Surrogate-model predictions

Task: estimate the ML-predicted HSE06 result for the nearest-neighbour pair of the Mg-on-Al substitution and interstitial Co in rhombohedral perovskite LaAlO3 (remark: shallow levels aren't counted).
Answer: +1/0 thermodynamic level (from VBM) 2.76 eV

Task: estimate the ML-HSE06 result for the nearest-neighbour configuration of the Cd_Sn substitutional defect and interstitial Li in litharge-type SnO.
Answer: complex binding energy, Cd_Sn(0) + Li_i(+1) → Cd_Sn–Li_i(+1) 0.18 eV

Task: estimate the surrogate HSE06 result for N at a site normally held by C as a nearest neighbour of a single Cl atom replacing C in 4H-SiC.
Answer: E_B (neutral) 1.12 eV

Task: estimate the ML-predicted HSE06 result for Sb on Ge's site next to interstitial Cr in germanium (remark: shallow levels aren't counted).
Answer: transition level below conduction band (+2/+1) 0.37 eV

Task: estimate the ML-HSE06 result for Si occupying one O site in the first coordination shell of Ti occupying one Zr site in zircon, ZrSiO4.
Answer: binding energy for Si_O(+2) + Ti_Zr(0) → Si_O–Ti_Zr(+2) 1.6 eV

Task: estimate the ML-HSE06 result for the Zr_Hf-Cr_i pair in monoclinic HfO2.
Answer: association energy for Zr_Hf(0) + Cr_i(-2) → Zr_Hf–Cr_i(-2) 0.22 eV

Task: estimate the ML-r2SCAN result for Co migration by the interstitial mechanism in ZrO2 [P42/nmc] (tetragonal, charge +2).
Answer: hopping barrier for long-range diffusion 2.27 eV

Q: What does ML-estimated r2SCAN give for Te migration by the vacancy mechanism in Co [P63/mmc] (hcp, on Co's site, paired with a vacancy of Co)?
A: The migration energy is 0.97 eV.

Task: estimate the surrogate r2SCAN result for Re atom at an interstitial site carrying total charge +4 in crystalline InGaZnO4, with Ga and Zn ordered in rows.
Answer: long-range migration barrier 1.47 eV

Task: estimate the surrogate r2SCAN result for As on the Ga site paired with a Ga vacancy, q = -1 in GaN (wurtzite).
Answer: migration enthalpy 2.93 eV

Task: estimate the ML-estimated HSE06 result for Ag at a site normally held by C with a single Bi atom replacing C as its nearest neighbour in cubic diamond (C).
Answer: neutral complex dissociation energy 6.44 eV

Task: estimate the ML-estimated HSE06 result for Mn on interstitial sites, q = +2 in Si [Fd-3m] (diamond-cubic).
Answer: migration barrier 0.8 eV

Q: What does ML-predicted HSE06 give for Zn at a site normally held by Al and an extra O atom between lattice sites side by side in α-Al2O3 [R-3c] (remark: shallow levels aren't counted)?
A: The transition level above valence band (+1/0) is 0.84 eV.

Q: What does surrogate HSE06 give for the Na_Al-Y_Al complex in wurtzite AlN?
A: The binding energy for Na_Al(-1) + Y_Al(0) → Na_Al–Y_Al(-1) is 0.1 eV.

Q: What does estimated r2SCAN give for P substituting O and migrating via a O vacancy in the +3 charge state in bixbyite In2O3?
A: The migration energy is 2.01 eV.

Q: What does estimated HSE06 give for Ga on Si's site next to interstitial Co in zinc-blende SiGe (an ordered alloy)?
A: The binding energy associated with Ga_Si(-1) + Co_i(+1) → Ga_Si–Co_i(0) is 0.41 eV.

Task: estimate the ML-estimated r2SCAN result for the +1 state of the Al interstitial in ZnO [P63mc] (wurtzite).
Answer: migration barrier 1.11 eV

Task: estimate the surrogate HSE06 result for Nb on the Be site next to an extra, interstitial Cr atom in wurtzite BeO.
Answer: binding energy for E_F pinned at the conduction band's bottom 0.53 eV

Q: What does ML-predicted HSE06 give for a complex of a boron atom occupying a molybdenum site and a N_i interstitial in bulk 2H-MoS2 (remark: shallow levels aren't counted)?
A: The position of the 0/-1 level above the VBM is 0.5 eV.

Task: estimate the surrogate HSE06 result for substitutional Y on the Sc site directly beside one Fe atom in place of a host Sc atom in cubic Sc2O3.
Answer: binding energy for all-neutral constituents 0.15 eV

Task: estimate the ML-estimated HSE06 result for As on N's site next to W on B's site in BN [F-43m] (remark: shallow levels aren't counted).
Answer: transition level for +1/0 relative to the VBM 4.14 eV

Q: What does ML-predicted HSE06 give for a complex of the Sc-on-Zn substitution and an extra Na atom between lattice sites at nearest-neighbour separation in zinc-blende ZnSe?
A: The binding energy (positive if they attract) (between neutral defects) is -0.31 eV.

Task: estimate the ML-estimated HSE06 result for the Cr_i defect and C at a site normally held by P on neighbouring sites in zinc-blende GaP.
Answer: binding energy with pair and constituents neutral 2.15 eV

Q: What does estimated HSE06 give for a single Li atom replacing Si and interstitial Be on neighbouring sites in β-Si3N4?
A: The energy released by the reaction Li_Si(-1) + Be_i(+2) → Li_Si–Be_i(+1) is 3.03 eV.